Estimated by a model fitted to DFT

Pm-3m ScRh$_{3}$(100)/Pnma ZrGe(110) junction by surrogate r²SCAN+rVV10 => work of separation 4.19 J/m²